Estimates, from a fitted model

For each compound: ML-estimated band gap [electron volts]; ML-estimated Debye temperature θ_D [K]; ML-estimated thermal conductivity [W/m·K]
Y$_{1.92}$La$_{0.08}$Si$_2$O$_7$ 7.09 551 4.30
K$_{1.25}$Bi$_{7.25}$Pb$_{3.5}$Se$_{14.55}$O$_{0.45}$ 0.48 164 0.60
gallium copper phosphide (Ga$_{0.94}$Cu$_{0.06}$P) 1.77 409 12.5
cesium silver niobium selenide (CsAg$_2$NbSe$_6$) 1.44 151 0.478
palladium bismuth sulfide (PdBi$_2$S$_4$) 0.73 182 1.40
Al$_{0.9}$Ga$_{0.1}$As$_{0.08}$Sb$_{0.92}$ 1.46 296 11.7
In$_{0.97}$Sb$_{0.03}$CuS$_2$ 1.49 272 4.73
TeH$_8$C$_2$O$_6$ 3.80 280 1.44